Estimates for ideal, clean interfaces

| Compound | Method | Remark | Work of separation [J/m²] |
|---|---|---|---|
| Fm-3m Cu(100) on Pnma SrHfO3(001) | ML-r2SCAN+rVV10 | this method failed a lab check: work of separation | 1.2 |
| Pnma Cd2GeAs4(100) on P-3m1 Ge2Sb2Te5(0001) | ML-r2SCAN+rVV10 | - | 0.4 |
| MoP (10-11) (P-6m2)/Ga2O3 (100) (C2/m) | ML-r2SCAN+rVV10 | this method failed a lab check: work of separation | 1.2 |
| Pna21 BeSiN2(100) on P63/mmc SrIn2P2(0001) | ML-r2SCAN+rVV10 | - | 2 |
| TiSi2 (021) (Cmcm)/Ni3Sn4 (20-1) (C2/m) | ML-r2SCAN+rVV10 | - | 2.7 |
| Im-3m Mo(100) on P42/nmc HfO2(100) | ML-r2SCAN+rVV10 | this method failed a lab check: work of separation | 2 |
| WB (112) (I4_1/amd)/ZrGe2 (010) (Cmcm) | ML-r2SCAN+rVV10 | - | 3.3 |
| BaNbO3 (100) (Pm-3m)/NiAl (111) (Pm-3m) | ML-r2SCAN+rVV10 | - | 2.1 |
| Pm-3m MgAu(111) on Im-3m Ta(110) | ML-r2SCAN+rVV10 | - | 3.2 |
| NaLuS2 (0001) (R-3m)/Bi2GeTe4 (0001) (R-3m) | ML-r2SCAN+rVV10 | - | 0.4 |
| Nb (110) (Im-3m)/Nb3Al2C (100) (P4_132) | ML-r2SCAN+rVV10 | - | 4.2 |
| ZrSe2 (0001) (P-3m1)/PrCuS2 (001) (P2_1/c) | ML-r2SCAN+rVV10 | - | 0.3 |